Machine-learning estimates, not calculations

a film of cubic Mo3Ga (110) on monoclinic zinc tungstate (010) was studied in ML-r2SCAN+rVV10 (remark: this method failed a lab check: work of separation), where its work of separation equals 1.7 J/m².
Within ML-r2SCAN+rVV10, P-6m2 WC(10-10) on P63/mmc Lu(10-11) is found to have a work of separation of 4.33 J/m².
iron (110) deposited on Ti-terminated titanium tin carbide (0001) (211 MAX structure) was studied in ML-r2SCAN+rVV10 (remark: this method has passed no lab check, and failed one on pairs that react), where its work of separation equals 4.64 J/m².
Pm-3m YbHg(100) on I4/mmm Y2BiO2(001) was studied in ML-r2SCAN+rVV10, where its work of separation equals 2.22 J/m².
Within ML-r2SCAN+rVV10, Im-3m Fe(110) on Fm-3m PbF2(110) (remark: this method failed a lab check: work of separation) is found to have a work of separation of 0.99 J/m².
Within ML-r2SCAN+rVV10, gold (001) deposited on nickel germanide (111) (MnP structure) (remark: this method has passed no lab check, and failed one on pairs that react) is found to have a work of separation of 2.35 J/m².
a film of cubic zirconium nitride (100) on tetragonal TiAlN2 (001) [rock salt (100)] was studied in ML-r2SCAN+rVV10, where its work of separation equals 1.57 J/m².
Within ML-r2SCAN+rVV10, a film of cubic Co2FeAl (110) on monoclinic copper germanium selenide (010) (remark: this method failed a lab check: work of separation) is found to have a work of separation of 2.13 J/m².
Within ML-r2SCAN+rVV10, I4/mcm Mo2B(211) on P4mm BaTiO3(100) (remark: this method failed a lab check: work of separation) is found to have a work of separation of 2.32 J/m².
Within ML-r2SCAN+rVV10, a film of hexagonal tungsten mononitride (10-10) on orthorhombic Gd3GaO6 (110) (remark: this method failed a lab check: work of separation) is found to have a work of separation of 0.87 J/m².
P6/mmm SrPd5(0001) on P63/mmc Tm(0001) was studied in ML-r2SCAN+rVV10, where its work of separation equals 4.59 J/m².
zinc (0001) deposited on dinickel silicide (101) (Co2Si structure) was studied in ML-r2SCAN+rVV10 (remark: this method has passed no lab check, and failed one on pairs that react), where its work of separation equals 2.43 J/m².